Sr3CaNi8Ge24 in Immm; ML-DFT-r2SCAN; sunlight absorbed by an opaque piece 38 %
Sc2Pt2Ga3Ge in Cm; ML-DFT-r2SCAN; sunlight absorbed by an opaque piece 46 %
Ba2Si5Ge6Pd5 in I41/a; ML-DFT-r2SCAN; sunlight absorbed by an opaque piece 44 %
Ba2ZnIn4Sn3 in P-4m2; ML-DFT-r2SCAN; sunlight absorbed by an opaque piece 37 %
Sr8Ni4O15 in P-4m2; ML-DFT-r2SCAN; sunlight absorbed by an opaque piece 73 %
PtLaCu2 in Pmmn; ML-DFT-r2SCAN; sunlight absorbed by an opaque piece 43 %
Sr3ThBe13Sn3Ir in Cmcm; ML-DFT-r2SCAN; sunlight absorbed by an opaque piece 48 %
Sr10La4O3 in I4/mmm; ML-r²SCAN+rVV10; sunlight absorbed by an opaque piece 45 %
Sc3Zn9Ni4Pd2 in I-4m2; ML-DFT-r2SCAN; sunlight absorbed by an opaque piece 36 %
Fe6ZnSn in I41/amd; ML-DFT-r2SCAN; sunlight absorbed by an opaque piece 37 %
Ti6Ru5Sb in P2; ML-DFT-r2SCAN; sunlight absorbed by an opaque piece 43 %
Ti3Ga2AgSn6 in P21/m; ML-DFT-r2SCAN; sunlight absorbed by an opaque piece 39 %
Y6CN in P-31c; ML-DFT-r2SCAN; sunlight absorbed by an opaque piece 54 %
SrCaZn2Ga2 in P-3m1; ML-DFT-r2SCAN; sunlight absorbed by an opaque piece 42 %
Al8InPtAu in I4/mmm; ML-DFT-r2SCAN; sunlight absorbed by an opaque piece 32 %
Pt5InBi in P4/mmm; ML-DFT-r2SCAN; sunlight absorbed by an opaque piece 33 %
Gd4ON3 in Pm-3m; ML-DFT-r2SCAN; sunlight absorbed by an opaque piece 63 %
CaLaAsIr8 in Amm2; ML-DFT-r2SCAN; sunlight absorbed by an opaque piece 35 %
Mg8Nb40Fe3Pd21 in C2/m; ML-DFT-r2SCAN; sunlight absorbed by an opaque piece 34 %
Sr2Te4PdAs3 in P-4m2; ML-DFT-r2SCAN; sunlight absorbed by an opaque piece 47 %
YRhEr2 in Cmcm; ML-DFT-r2SCAN; sunlight absorbed by an opaque piece 45 %
ScRh2Si2 in I4/mmm; ML-DFT-r2SCAN; sunlight absorbed by an opaque piece 43 %
Sc3HfRh8 in R3m; ML-DFT-r2SCAN; sunlight absorbed by an opaque piece 32 %
SrMgCu2Si2 in P-3m1; ML-DFT-r2SCAN; sunlight absorbed by an opaque piece 48 %
Ba2Ag3PtIn4 in P-4m2; ML-DFT-r2SCAN; sunlight absorbed by an opaque piece 32 %
LaSeS in P4/nmm; ML-DFT-r2SCAN; sunlight absorbed by an opaque piece 45 %
Ti5Nb5FeSb5 in Cmmm; ML-DFT-r2SCAN; sunlight absorbed by an opaque piece 43 %
Zr2FeC in P63/mmc; ML-DFT-r2SCAN; sunlight absorbed by an opaque piece 47 %
Sc2Ru2Au3Zn in P-42m; ML-DFT-r2SCAN; sunlight absorbed by an opaque piece 41 %
Y6Sb3PSe2 in C2/m; ML-r²SCAN+rVV10; sunlight absorbed by an opaque piece 63 %
Ba3Mg9AlPd7 in Imm2; ML-DFT-r2SCAN; sunlight absorbed by an opaque piece 31 %
ZnPdSi3 in P2/m; ML-DFT-r2SCAN; sunlight absorbed by an opaque piece 47 %